We used a machine-learned model to estimate what the named method would give for every value below; these are not calculations or measurements. Some random noise has been added.

At the ML-estimated HSE06 level, the pair binding energy for the first-neighbour pair formed by B occupying one Ge site and Br at a site normally held by Ge in SiGe (F-43m) (remark: all defects neutral) is 1.8 eV.
In this work, the sequential binding energy (energy with which the preformed neutral cluster holds one further neutral interstitial) for a single Co interstitial bound to a single Te2V defect in germanium at the ML-estimated HSE06 level is 2.3 eV.
ML-estimated r2SCAN segregation energy (best interface site versus semiconductor bulk, negative values favour pile-up) for interstitial Mn placed at the amorphous HfO2-on-Si3Ge(001) interface (remark: an idealized interface; a learned potential made the glass): 0.5 eV.
For a system consisting of the 1NN complex of a single Na interstitial with Mn on the Hf sublattice in HfO2 (P21/c), the ML-estimated HSE06 pair binding strength (energy by which the neutral pair lies below its separate neutral constituents) is 5.35 eV.
[ML-estimated HSE06] The pair stabilization energy (energy saved by combining two neutral defects into a neutral complex) for a single Ru interstitial directly beside a single Al atom replacing Si in Si (Fd-3m) is 2.0 eV.
Evaluating the binding energy (neutral pair relative to its separate neutral parts, positive if bound) for interstitial C with Cl at a site normally held by F as its nearest neighbour in CaF2 (Fm-3m) with ML-estimated HSE06 gives -0.3 eV.
The short answer is that the ML-estimated r2SCAN solute segregation energy (energy with the dopant at its preferred interface site less that with it in the semiconductor) for the Sc (hcp)/Si(001) heterointerface hosting a single Pt interstitial (remark: an idealized interface) is about -3.5 eV.
Method: ML-estimated HSE06; property: neutral complex binding energy; structure: the Sb-on-O substitution paired with an interstitial Na atom at nearest-neighbour distance in α-Al2O3; value: about 3.86 eV.
ML-estimated r2SCAN predicts the interfacial work of separation (both surfaces relaxed, impurity retained by the one that binds it more strongly) for the interface between Pd(111) and RuO2(100) (rutile structure) containing 8.7 atoms of B per square nanometre (remark: not checked against measurements) to be 2.68 J/m².
ML-estimated HSE06 | one vanadium atom in an interstitial position adjacent to the Sn_In substitutional defect in zinc-blende InP | complex binding energy (sum of the two neutral formation energies minus that of the neutral pair) | about 0.15 eV
For reference, the ML-estimated r2SCAN dopant segregation energy (positive if the dopant prefers the semiconductor interior to every interface site) for the W_i defect at the junction of EuSi2 and Si(110) (remark: an idealized interface) is about -2.7 eV.
Question: For Hf on the Si sublattice in the first coordination shell of Zr on the Ge sublattice in SiGe, ordered as zinc blende (the real alloy is random), what is the binding energy (energy released when two neutral defects form a neutral pair) in ML-estimated HSE06? Answer: about 2.28 eV.
The ML-estimated r2SCAN+rVV10 result for the relaxed work of separation (cost per unit area of detaching the film, with the impurity on the more favourable face) of an overlayer of Pb(111) on B-ended aluminium diboride-type VB2(0001) with 4.3e14 atoms/cm² of N at the buried interface (remark: this method has passed no lab check, and failed one on pairs that react) is about 1.3 J/m².
With ML-estimated HSE06, the pair binding energy (neutral charge states, negative if unbound) for a defect pair in GaAs with a single S atom replacing As next to Ru at an interstitial site is 0.6 eV.
System: a single Ti interstitial in the interfacial region of amorphous HfO2/Ge(001) (remark: an idealized interface; a learned potential made the glass); functional: ML-estimated r2SCAN; interfacial dopant segregation energy: -4.20 eV.
The ML-estimated HSE06 complex binding energy (sum of the two neutral formation energies minus that of the neutral pair) for SiGe with a single Mg atom replacing Si sitting right next to Sn at a site normally held by Ge is about 0.0 eV.
For one Ta atom in an interstitial position at the interface of Si(001) with an overlayer of Ba (bcc) (remark: an idealized interface), the ML-estimated r2SCAN dopant segregation energy is -0.2 eV.
ML-estimated HSE06 puts the defect-pair binding energy for a complex of the Cu_i defect and one Nb atom in an interstitial position at nearest-neighbour separation in ZnTe (F-43m) (remark: all defects neutral) at 0.5 eV.
